Compound; Space group; System; Theory; Remark; Result
amorphous Ga88Si12 oxide; -; -; ML-r2SCAN with HSE06's shift; "a learned potential made the glass; this method failed a lab check"; predicted band gap energy by the Tauc method 3.6 eV
amorphous B44Si43Ti13 oxynitride with 13% N; -; -; ML-DFT-r2SCAN; a learned potential made the glass; low-frequency dielectric constant 5.2
Al0.6875Ga0.3125As0.1875Sb0.8125/AlAs heterojunction (substrate: InAs(001)); -; -; ML-HSE06 with spin–orbit coupling; this method failed a lab check; valence band offset (Al0.6875Ga0.3125As0.1875Sb0.8125 relative to AlAs) 0.5 eV
magnesium germanium nitride; Pna21, #33; Mg vacancy hopping, ion charge: 2, path: the easiest; ML-HSE06 on a learned potential's paths; -; migration energy 0.8 eV
β-Al0.75In0.25GaO3/β-AlGaO3 heterojunction (substrate: β-Al1.25In0.5Ga0.25O3(−201)); -; -; an ML model of a dielectric-dependent hybrid with spin–orbit coupling; this method failed a lab check; valence band offset (β-Al0.75In0.25GaO3 relative to β-AlGaO3) 0.2 eV
C20H19N; P-1, #2; -; ML-DFT-PBEsol; -; bulk modulus B0 10 GPa
Sr2Y2Se5(112) surface; Pnnm, #58; -; ML-r2SCAN+rVV10; -; surface energy 0.8 J/m^2
SrIn2O4 (001) on a hexagonal CdS (0001)B substrate, coincidence cell 2; -; -; ML-r2SCAN+rVV10 with HSE06 band edges; -; valence band offset (SrIn2O4 relative to CdS) -0.8 eV
H solute in Ta at 400 K; -; -; ML-DFT-r2SCAN; -; grain-boundary segregation free energy ΔG_seg -0.6 eV
Nb2MnRh3; Cmmm, #65; -; ML-DFT-r2SCAN; -; enthalpy of formation -0.4 eV/atom
cesium magnesium chloride(20-21) surface; P63/mmc, #194; -; ML-r2SCAN+rVV10; -; surface energy 0.3 J/m^2
Zr2Cu3(110) surface; I4/mmm, #139; -; ML-RPBE; -; RPBE-calculated carbon adsorption energy ΔE_C* 0.9 eV
H15C15S2Cl3O4; P-1, #2; -; ML-DFT-HSE06; -; predicted electronic band gap 4.0 eV
Na6ZrIn2SeI10; P1, #1; -; ML-DFT-HSE06; -; predicted electronic band gap 1.9 eV
lanthanum calcium borate; C2, #5; Ca vacancy hopping, ion charge: 2, path: the easiest; ML-HSE06 on a learned potential's paths; -; migration energy 3.4 eV
LaGaO3 (001) on a GaAs (110) substrate; -; -; ML-r2SCAN+rVV10 with HSE06 band edges; -; valence band offset (LaGaO3 relative to GaAs) -3.7 eV
Si9H7ClO4Zn; C2/c, #15; H vacancy; ML-r2SCAN+rVV10 with HSE06 band edges; further charges may be stable; charge-state transition level (0/-1) referenced to the VBM 2.5 eV
Ag2CdGeSe4(001) surface; I-42m, #121; from the bulk band edges; ML-DFT-HSE06; -; ionization energy 5.4 eV
SrLa2PtO5; P4/mbm, #127; -; ML-DD-r2SCANH with spin-orbit coupling; -; predicted electronic band gap 4.3 eV
GeS2; I-42d; N on S's site; ML-r2SCAN with HSE06 band edges; further charges may be stable; charge-state transition level (0/-1) referenced to the VBM 1.2 eV
LiGa(210) surface; Fd-3m, #227; -; ML-DFT-r2SCAN; -; WF 3.6 eV
Co5Si9P(101) surface; I-4, #82; -; ML-DFT-r2SCAN; -; WF 5.0 eV
Sc3PdSi3; Pnma, #62; -; ML-DFT-r2SCAN; -; G-modulus 72 GPa
Zn2TeSe(010) surface; Cm, #8; from the bulk band edges; ML-DFT-HSE06; -; ionization energy 5.8 eV